Surrogate-model predictions

Fm-3m LaH2(111) on P63/mmc Be(0001); ML-estimated r²SCAN+rVV10; W_sep: 2.1 J/m²
body-centered cubic V (111)/α-Co2Si (101) junction; ML-estimated r²SCAN+rVV10; W_sep: 5.3 J/m²
P6/mmm TaB2(10-11) on P-3m1 CaMg2N2(0001); ML-estimated r²SCAN+rVV10 (remark: this method failed a lab check: work of separation); W_sep: 1.4 J/m²
rhombohedral PdCoO2 (0001)/hexagonal TaSi2 (10-10) junction; ML-estimated r²SCAN+rVV10; W_sep: 5.1 J/m²
rhombohedral Sb2Te2Se (0001)/hexagonal GaS (0001) junction; ML-estimated r²SCAN+rVV10; W_sep: 0.2 J/m²
Pm-3m HfRu(110) on F-43m GaN(100); ML-estimated r²SCAN+rVV10 (remark: this method failed a lab check: work of separation); W_sep: 4.9 J/m²
Pm-3m TiRe(100) on R-3m Bi2Te3(0001); ML-estimated r²SCAN+rVV10 (remark: this method failed a lab check: work of separation); W_sep: 2.5 J/m²
cubic C (111)/cubic BAs (111)B junction; ML-estimated r²SCAN+rVV10; W_sep: 3.4 J/m²